| formula | space group | system | functional | result |
|---|---|---|---|---|
| W$_4$ReN$_3$(10-10) slab | P3m1 | - | ML-RPBE | RPBE adsorption energy of C 1.27 eV |
| C$_{12}$H$_8$CoN$_2$O$_6$(100) slab | I4mm | - | an ML model of the study of adsorption in HSE06+D4 (starting from r²SCAN's structures) | ΔE$_{ads}$(OH) at the HSE06-D4 level 0.80 eV |
| Nb$_3$FeB$_4$(001) slab | Pmmm | - | ML-r2SCAN | r²SCAN ΔE$_{ads}$(F) -1.74 eV |
| MoTiN2 | R-3m | (10-14) surface | ML-r2SCAN | CO adsorption energy using the regularized-restored SCAN (r²SCAN) functional -1.14 eV |
| CaPt$_8$Cu$_{22}$Zn(111) slab | P4/mmm | - | ML-RPBE | RPBE E$_{ad}$(OH) -0.22 eV |
| Cr$_{28}$Au$_{12}$Ni$_2$C$_{21}$(001) slab | P-1 | - | an ML model of the study of adsorption in HSE06 (starting from r²SCAN+rVV10's structures) | E$_{ads}$(S) from HSE06 -0.04 eV |
| Rh$_2$MnGe(110) slab | I4/mmm | - | ML-r2SCAN | r²SCAN ΔE$_{ads}$(C) 2.32 eV |
| SmCo2As2 | I4/mmm | (103) surface | ML-RPBE | RPBE adsorption energy of O -0.07 eV |
| ZrNi$_7$(111) slab | Fm-3m | - | ML-r2SCAN | r²SCAN ΔE$_{ads}$(H) -0.89 eV |
| In$_8$TcAs$_7$S$_{32}$(100) slab | I-4 | - | ML-r2SCAN | r²SCAN ΔE$_{ads}$(N) 1.32 eV |
| Mo$_3$Se$_4$(10-11) slab | R-3 | - | ML-BEEF-vdW, on RPBE's structures | H adsorption energy (BEEF-vdW) 0.22 eV |
| MgOs$_2$B$_2$(001) slab | I4/mmm | - | ML-r2SCAN | NH$_3$ adsorption energy using the regularized-restored SCAN (r²SCAN) functional -1.00 eV |
| ordered Cd$_{0.5}$Zn$_{0.5}$P$_2$(110) slab | P4$_3$ | - | an ML model of the study of adsorption in HSE06+D4 (starting from r²SCAN's structures) | adsorption energy of hydrogen from HSE06 with the D4 dispersion correction 0.15 eV |
| Hf$_9$Al$_7$Tc(111) slab | Pm-3m | - | ML-r2SCAN | r²SCAN ΔE$_{ads}$(S) -3.59 eV |
| ZrCuGa(20-21) slab | P-6m2 | - | ML-r2SCAN | r²SCAN ΔE$_{ads}$(O) -2.61 eV |
| Ba$_2$SrO$_3$(0001) slab | P-3m1 | - | ML-RPBE | RPBE adsorption energy of O 1.67 eV |